Estimates from a network trained on simulations for real and hypothetical materials

[ML-r2SCAN+rVV10] monolayer HfS2 on Ag(100): work of adhesion W_adh for rigid separation = 0.78 J m-2
[ML-r2SCAN+rVV10] US2I2 (space group P-1): estimated band-gap energy = 0.82 eV
[ML-r²SCAN] Ru2Y5O12(100) slab (space group C2/m), from the bulk band edges: ionization potential (IP) = 3.29 eV
[ML-r2SCAN+rVV10] ordered K0.5Rb0.5YHgSe3 (space group Cmcm): electron effective mass m* = 0.28 mₑ
[ML-r2SCAN+rVV10] TlLi3TiTe4 (space group P-43m): estimated band-gap energy = 1.86 eV
[ML-r²SCAN] amorphous 38.1Y2O3·31.4Sc2O3·30.5SiO2 (remark: a learned potential made the glass): per-atom formation energy = -3.47 eV/atom
[ML-r2SCAN with HSE06 band edges] TaRu/CdZnTe2(110) interface (remark: this method failed a lab check): n-type SBH = 0.41 eV
[ML-r2SCAN+rVV10] a-Hf0.48Al0.34Si0.18O1.156N0.449 (remark: a learned potential made the glass): Young's modulus E = 155 GPa